| Compound | Space group | Method | Isotropic surface stress f (tensile positive) [N/m] |
|---|---|---|---|
| Ga3Fe7C7(101) surface | I4/mcm | ML-r²SCAN | 0.96 |